Estimates for ideal, clean interfaces

1. indium (101) on lead sulfide (100): ML-predicted r2SCAN+rVV10 (remark: this method failed a lab check: work of separation) interfacial work of separation 0.62 J m⁻²
2. platinum (100) on titanium trialuminide (112): ML-predicted r2SCAN+rVV10 interfacial work of separation 5.33 J m⁻²
3. MnIr (110) on titanium trialuminide (101): ML-predicted r2SCAN+rVV10 interfacial work of separation 4.15 J m⁻²
4. Fm-3m NdTe(100) on P3121 BeF2(10-11): ML-predicted r2SCAN+rVV10 (remark: this method failed a lab check: work of separation) interfacial work of separation 0.73 J m⁻²
5. potassium (100) on titanium trialuminide (101): ML-predicted r2SCAN+rVV10 interfacial work of separation 1.02 J m⁻²
6. titanium trialuminide (112) on Hf2Te (100): ML-predicted r2SCAN+rVV10 interfacial work of separation 2.08 J m⁻²
7. Pnma Ni3B(010) on Cmcm Zr3AlN(010): ML-predicted r2SCAN+rVV10 interfacial work of separation 5.39 J m⁻²
8. Pm-3m ThTe(110) on Fd-3m ZrW2(110): ML-predicted r2SCAN+rVV10 interfacial work of separation 3.06 J m⁻²
9. rubidium selenide (110) on yttrium scandate (001): ML-predicted r2SCAN+rVV10 interfacial work of separation 0.88 J m⁻²
10. Pnma Ni2Si(100) on R-3m CdCl2(0001): ML-predicted r2SCAN+rVV10 (remark: this method failed a lab check: work of separation) interfacial work of separation 0.86 J m⁻²
11. yttrium diboride (10-10) on nickel nitride (11-21): ML-predicted r2SCAN+rVV10 interfacial work of separation 4.78 J m⁻²
12. chromium aluminum carbide (10-10) on Ti3AlN (110): ML-predicted r2SCAN+rVV10 interfacial work of separation 3.56 J m⁻²